Estimates from a network trained on simulations for possibly hypothetical materials (not first-principles results):

Crystal	Space group	System	Method	Remark	Transition level above valence band (+1/0) [eV]
tetragonal GdCuOS	P4/nmm, no. 129	Gd self-interstitial	ML-r2SCAN with HSE06 band edges	further charges may be stable	2.16
hexagonal CaCuAs	P6₃/mmc, no. 194	Tb-for-Ca substitution	ML-r2SCAN with HSE06 band edges	further charges may be stable; 4f levels left out	0.38
trigonal BaCu₂GeSe₄	P3₁21, no. 152	Mg-for-Cu substitution	ML-DD-RSH-CAM	further charges may be stable	2.08
SrTe	Fm-3m	F on Te's site	ML-HSE06	further charges may be stable	2.34